ML-r2SCAN meta-GGA predicts that the Bi–O antisite pair in Cr3Bi2O12 [C2/c, No. 15] (charge: 0) has an energy to exchange two nearby atoms of 4.25 eV. ML-r2SCAN meta-GGA gives the As–Nb antisite pair in niobium arsenide [Cmcm, No. 63] (charge: 0) an energy to exchange two nearby atoms of 6.20 eV. ML-r2SCAN meta-GGA predicts that the Ru–P antisite pair in AsP3OsRu [P-3, No. 147] (charge: 0) has an energy to exchange two nearby atoms of 3.83 eV. ML-r2SCAN meta-GGA gives the Ge–Mn antisite pair in Mn8Ge [I4/mmm, No. 139] (charge: 0) an energy to exchange two nearby atoms of 0.34 eV. ML-r2SCAN meta-GGA predicts that In and Si on each other's sites in InSi3N5 [P21] (charge: 0) has an energy to exchange two nearby atoms of 3.33 eV. ML-r2SCAN meta-GGA predicts that the Te–Mg antisite pair in rock-salt magnesium telluride (charge: 0) has an energy to exchange two nearby atoms of 5.62 eV. ML-r2SCAN meta-GGA gives the Ca–Bi antisite pair in BiIn6Ca2 [P-62m, No. 189] (charge: 0) an energy to exchange two nearby atoms of 0.80 eV. ML-r2SCAN meta-GGA predicts that the Cu–Mg antisite pair in ThMgCu2S4 [Pmn21, No. 31] (charge: 0) has an energy to exchange two nearby atoms of 0.27 eV.